Surrogate-model predictions

According to estimated r2SCAN+rVV10, the Nb₅B₆(010)/Rb₂SnCl₆(100) interface (remark: this method failed a lab check: work of separation) has a work of separation (WoS) of 0.51 J/m².
According to estimated r2SCAN+rVV10, the LaCd(111)/VRh₃(110) interface has a work of separation (WoS) of 4 J/m².
According to estimated r2SCAN+rVV10, Im-3m Cs(110) on R-3m PdCoO2(01-12) has a work of separation (WoS) of 1.12 J/m².
According to estimated r2SCAN+rVV10, I-43d Y2C3(100) on P4/nmm CaHI(001) (remark: this method failed a lab check: work of separation) has a work of separation (WoS) of 0.44 J/m².
At the estimated r2SCAN+rVV10 level, the Cu(001)/Pd-ended PdCoO₂(0001) interface (remark: this method has passed no lab check, and failed one on pairs that react) shows an interfacial cleavage energy of 4.42 J/m².
According to estimated r2SCAN+rVV10, the YCuS₂(001)/Sr₂NBr(0001) interface has a work of separation (WoS) of 0.92 J/m².
At the estimated r2SCAN+rVV10 level, Fm-3m PaN(100) on Fm-3m Au(111) shows a work of separation (WoS) of 2.62 J/m².
At the estimated r2SCAN+rVV10 level, the Ga(111)/Hf₂S(101̄0) interface shows a work of separation (WoS) of 2.19 J/m².
At the estimated r2SCAN+rVV10 level, the TbHg(100)/Er₂O₂Se(011̄1) interface (remark: this method failed a lab check: work of separation) shows a work of separation (WoS) of 1.89 J/m².
According to estimated r2SCAN+rVV10, P4/mbm Mo3B2(110) on P21/m HfS3(001) (remark: this method failed a lab check: work of separation) has a work of separation (WoS) of 3.49 J/m².
At the estimated r2SCAN+rVV10 level, the CrO₂(101)/ZnTiO₃(0001) interface (remark: this method failed a lab check: work of separation) shows a work of separation (WoS) of 1.1 J/m².
According to estimated r2SCAN+rVV10, the NiS(101̄1)/SnF₄(001) interface (remark: this method failed a lab check: work of separation) has a work of separation (WoS) of 0.28 J/m².